{"formula": "a-Sc0.59Sr0.41O0.716N0.386", "xc": "ML-r²SCAN", "remark": "a learned potential made the glass", "formation energy [eV/atom]": -2.44}
{"formula": "bilayer O3SI7", "xc": "ML-r2SCAN+rVV10", "remark": "this method failed a lab check", "separation energy per unit area [J m-2]": 0.239}
{"formula": "Ru2N", "sg": "#194", "xc": "ML-r²SCAN", "intrinsic resistivity at 300 K [uOhm cm]": 14.6}
{"formula": "Mg2PdZn6", "sg": "C2/m", "xc": "ML-r²SCAN", "predicted E_g [eV]": 0.00}
{"formula": "amorphous 96.4SiO2·3.6Y2O3", "xc": "ML-r²SCAN", "remark": "a learned potential made the glass", "predicted electronic gap counting tail states [eV]": 5.12}
{"formula": "GaCaF5", "sg": "#15", "case": "calculated at 300 K", "xc": "ML-r²SCAN", "κ_lat without phonon-isotope scattering [W/m-K]": 2.80}
{"formula": "Y15CoSi28Ni7Pt21", "sg": "Pm", "xc": "ML-r²SCAN", "formation energy from the elements [eV/atom]": -1.06}
{"formula": "Sn3Ga6Tm10Tb20Sb9", "sg": "#38", "xc": "ML-r2SCAN+rVV10", "shear modulus [GPa]": 46.8}
{"formula": "Rh(111)–MgO(001) interface", "xc": "ML-r2SCAN+rVV10 with HSE06 band edges", "Φ_Bn [eV]": 3.89}
{"formula": "GaSc3S6", "sg": "#36", "xc": "ML-r2SCAN+rVV10", "r2SCAN-BTE orientationally averaged lattice thermal conductivity at 300 K in the isotopically pure limit [W/m-K]": 3.07}
{"formula": "amorphous Ta35La36Al29 oxide", "xc": "ML-HSE06", "remark": "a learned potential made the glass", "predicted electronic gap counting tail states [eV]": 5.19}
{"formula": "orthorhombic TiSi(210) contact on cubic ZnTe(110)", "xc": "ML-r2SCAN+rVV10 with HSE06 band edges", "remark": "this method failed a lab check", "Φ_Bn [eV]": 1.03}
{"formula": "CdSe(0001)/InBi interface", "xc": "ML-r2SCAN with HSE06 band edges", "remark": "this method failed a lab check", "Φ_Bn [eV]": -0.08}
{"formula": "Mn2Y2Ba8Te13", "sg": "#5", "case": "neutral manganese-site vacancy, at the Mn-rich extreme", "xc": "ML-r²SCAN", "formation energy [eV]": 1.85}
{"formula": "HfS3 (hafnium trisulfide)", "sg": "#63", "case": "chlorine substitutional on sulfur, at the chemical potential limit most favorable to the defect", "xc": "ML-r2SCAN+rVV10 with HSE06 band edges", "remark": "further charges may be stable", "formation energy with the Fermi level at midgap [eV]": 0.81}
{"formula": "InBr2Se3", "sg": "#11", "xc": "ML-r2SCAN+rVV10", "effective mass of holes [m₀]": 1.77}
{"formula": "La2Ba2GeSe3", "sg": "#51", "case": "(001) surface plane", "xc": "ML-r2SCAN+rVV10", "work function φ [eV]": 2.03}
{"formula": "P-6m2 ZrTe(10-10) on F-43m YNiSb(110)", "xc": "ML-r2SCAN+rVV10", "remark": "this method failed a lab check", "work of separation per unit area [J m-2]": 1.04}
{"formula": "La3YO6", "sg": "R-3", "case": "Au on Y's site", "xc": "ML-r2SCAN with HSE06 band edges", "remark": "further charges may be stable", "(−1/0) charge transition level above the VBM [eV]": 2.50}
{"formula": "Hg2O", "sg": "R-3m", "xc": "ML-r2SCAN+rVV10", "predicted E_g [eV]": 0.03}
{"formula": "a-Ag67Ge19Te14", "xc": "ML-r2SCAN+rVV10", "remark": "a learned potential made the glass", "tensile modulus [GPa]": 48.0}
{"formula": "Y5Mn2Bi", "sg": "I4/mcm", "xc": "ML-r²SCAN", "intrinsic resistivity at 300 K [uOhm cm]": 153}
{"formula": "Cu4Li2Rb4SiTe7", "sg": "#20", "xc": "ML-HSEsol", "formation energy from the elements [eV/atom]": -0.72}
{"formula": "Na3CaCrRe3B8N16", "sg": "R3m", "case": "temperature: 300", "xc": "ML-r²SCAN", "r2SCAN-BTE orientationally averaged lattice thermal conductivity at 300 K in the isotopically pure limit [W/m-K]": 36}
{"formula": "HoAl2Si12Ni9", "sg": "#1", "case": "(001) surface plane", "xc": "ML-r²SCAN", "*NH3 adsorption energy ΔE from r2SCAN [eV]": -1.15}
{"formula": "I-42d CuAlS2(110) on I-42d ZnSnP2(110)", "xc": "ML-r2SCAN+rVV10", "remark": "this method failed a lab check", "work of separation per unit area [J m-2]": 1.30}
{"formula": "MgCd3S4", "sg": "#215", "case": "sulfur-on-magnesium antisite defect", "xc": "ML-r2SCAN+rVV10 with HSE06 band edges", "remark": "further charges may be stable", "(0/+1) charge transition level above the VBM [eV]": 0.99}
{"formula": "AgMg(110)–ZnO(10−10) interface", "xc": "ML-r2SCAN+rVV10", "remark": "this method failed a lab check", "interface separation energy [J m-2]": 1.60}
{"formula": "antifluorite Rh2P(110)/hexagonal YCuO2(10-10) interface", "xc": "ML-r2SCAN+rVV10", "remark": "this method failed a lab check", "work of separation per unit area [J m-2]": 1.28}
{"formula": "AlMn4Ge", "sg": "#12", "case": "(31-2) surface plane", "xc": "ML-RPBE", "RPBE adsorption energy of O [eV]": -1.02}
{"formula": "Mo3La4H4SO20", "sg": "#2", "xc": "ML-r²SCAN", "CBM effective mass [m₀]": 13.7}
{"formula": "TiH2 on GaN(0001)", "xc": "ML-r2SCAN with HSE06 band edges", "remark": "this method failed a lab check", "Φ_Bn [eV]": 0.82}